Compound, Space group, System, Theory, Remark, Result
Re₃B₄ (213̄0) surface, P6₃/mmc, -, ML-DFT-PBEsol, -, electron work function 4.9 eV
C₂₈H₂₆Si₂, P1̄, -, ML-DFT-r2SCAN, -, valence-band hole effective mass 5 m0
praseodymium aluminate (011̄2)/copper gallium diselenide (101), -, -, ML-r²SCAN+rVV10 with HSE06 band edges, 4f levels left out, valence band offset ΔEv (positive if lower in CuGaSe₂) -2.1 eV
Sc₂Se₃, Fddd, N_Se defect, ML-r²SCAN with HSE06 band edges, further charges may be stable, trap level Et − Ev (0/1-) 0.0 eV